ML-r²SCAN and r²SCAN+rVV10 gives C14H19N3 (I422, No. 97) a static dielectric constant of 3.62.